Surrogate-model predictions for materials that may not exist (not first-principles results)

Fr2TeO2F4 (space group P-1, #2) was studied in ML-r²SCAN, where its high-frequency dielectric constant equals 2.41.

Cu2HgO4 (space group P42/mmc, #131) was studied in ML-r²SCAN, where its electronic part of the relative permittivity at the r²SCAN level equals 8.4.

Within ML-r2SCAN and r2SCAN+rVV10, Fr2Na6Ce3AuCl14 (space group P1) is found to have a high-frequency dielectric constant of 2.87.

SrMgCr2O8 (space group I-4m2) was studied in ML-r²SCAN, where its high-frequency dielectric constant equals 3.60.

Ru5(HF2)2F8 (space group C2/m, #12) was studied in ML-HSE06, on the structure from r2SCAN, where its high-frequency dielectric constant equals 3.77.

Ba2SrNi3Te4Se2O24 (space group P-421m, #113) was studied in ML-r2SCAN+U and HSE06, where its high-frequency dielectric constant equals 3.43.

Within ML-r²SCAN, HgAl2SiSb4 (space group P-1, #2) is found to have an electronic part of the relative permittivity at the r²SCAN level of 13.6.

CaHfInCuS2O3 (space group P1, #1) was studied in ML-r²SCAN, where its electronic part of the relative permittivity at the r²SCAN level equals 5.78.